A fitted model's guesses for materials that may not exist (not simulated directly).

formula & space group & method & static ε$_r$ \\
\hline
NdYGaAlO$_6$ & P$\bar{1}$ & ML-r²SCAN & 18.6 \\
Ga$_3$SbAs$_2$ & Cc & ML-r²SCAN & 14.9 \\
Ba$_2$(H$_2$PO$_3$)$_2$(C$_2$O$_4$) & C2/c & ML-r2SCAN and r2SCAN+rVV10 & 6.6 \\
Mo3Se2S4 & R3m & ML-HSE06+D3 & 11.7 \\